Estimates, from a fitted model

# ML-estimated formation enthalpy [eV/atom]; ML-estimated Debye temperature [kelvins]; ML-estimated thermal conductivity [W/m·K]; ML-estimated volume per atom V₀ [Å³/atom]
Na3AlN2, -0.61 506 4.16 13.73
Y5I9F2, -1.94 152 0.95 33.0
B4Si, -0.05 1081 46.4 9.71
MgBr2(H2O)6, -1.20 306 1.59 11.03
Pt3Mn7, -0.38 329 17.2 14.51
Ga3CuO6, -1.87 525 5.9 10.42
SrCr3Co2O12, -1.87 385 2.62 13.21
RbAlBr4, -1.69 122 0.495 36.1